Estimates, from a fitted model

For each compound: ML-estimated elastic constant C12 [GPa]; ML-estimated atomic volume [Å³]; ML-estimated thermal conductivity [W/(m K)]; ML-estimated melting temperature [kelvin]; ML-estimated shear modulus [GPa]
B2LuNNi2: 160, 10.3, 22.0, 1921, 87
PbCl: 20.3, 29, 8.5, 636, 8.4
Ag0.92Cu0.08: 89, 16.6, 342, 1178, 33.1
SrICl: 17.6, 32, 0.84, 975, 13.8
Eu0.06Sr0.94Te: 10.9, 37, 2.89, 1962, 21.9
SiS0.4O1.6: 8.2, 15.9, 6.7, 1347, 30.9
Co0.03Pd0.97: 160, 14.8, 64, 1721, 49.7
NbO5V: 99, 15.0, 3.76, 1535, 43.3
ordered Cs0.5K0.5Cl: 7.9, 35, 1.38, 924, 8.5
Zn2Si: 47.4, 17.4, 8.5, 991, 51
LiSrF3: 41.9, 11.7, 3.51, 1239, 47.1
La0.77Gd0.23 [R-3m]: 20.9, 36, 8.2, 1236, 16.7
Co0.8Ni2.24Al0.88Ta0.08: 139, 11.6, 19.5, 1446, 81
Co1.65Ru0.15Si: 151, 11.2, 5.5, 1548, 95
GaP0.8Sb0.2: 55, 22, 15.3, 1407, 48.9
CoLi3Cl5: 20.0, 19.2, 1.59, 724, 12.7
Ir2N: 253, 12.0, 43.9, 1861, 116
Al0.8Co6.32Mo0.0528W0.8272: 168, 11.6, 19.8, 1540, 101
Bi2Sr3SO9 [P63/mmc]: 35.9, 16.0, 1.07, 1368, 28.2
CaH2S2: 20.0, 18.4, 7.1, 847, 11.6
Co0.95Rh0.05: 162, 11.3, 105, 1677, 80
Mo0.3Nb0.7: 146, 17.2, 66, 2409, 55
In5CoMn4: 43.7, 17.6, 12.6, 1105, 39.5
Mn0.03Cd0.97O: 108, 13.1, 6.2, 1544, 47.9
InB3As4: 62, 16.5, 41.0, 1399, 74
BAs0.7P0.3: 72, 13.0, 278, 2083, 140
CrFeZn: 82, 12.9, 17.8, 1380, 65
Cu0.02Ni0.98F2: 105, 11.0, 9.5, 1522, 44.5
BiCSeBr5: 10.5, 30, 0.58, 506, 6.6
GeCoAl: 72, 14.5, 25.9, 1308, 69
Sm2P4O9: 39.8, 14.4, 2.75, 1172, 30.3
Nb10.41Ni2.59 [R-3m]: 142, 16.6, 14.9, 1736, 56